Within ML-r²SCAN+rVV10, melt-quenched amorphous TiO2-doped TeO2 (21 mol% TiO2) (remark: a learned potential made the glass) is found to have a density ρ of 5.26 g/cm³.